Calculated results with some random noise added

approximate hybrid DFT (HSE06) predicts that a complex of a magnesium-on-hafnium substitution and a nitrogen-on-oxygen substitution in polar orthorhombic HfO2 [Pca21] has a pair binding energy ((Mg_Hf-N_O)′′′ formed from Mg_Hf′′ + N_O′, > 0 is attractive) of -0.62 eV.